Rough figures, taken from calculations and perturbed at random

[approximate HSE06] cuprite Cu2O, N on O's site next to Zn on Cu's site: complex binding energy with E_F at mid-gap = 1.11 eV
[approximate HSE06] crystalline InGaZnO4, with Ga and Zn ordered in rows, N on O's site next to Sn on In's site: +1/0 level relative to the VBM = 0.9 eV
[approximate HSE06] MgO in Fm-3m, Ga_Mg-V_Mg complex: energy of the +2/+1 transition above the valence band top = -0.18 eV
[approximate HSE06] hexagonal GaN, H interstitial directly beside Ge on the Ga sublattice: complex binding energy with E_F at mid-gap = -0.26 eV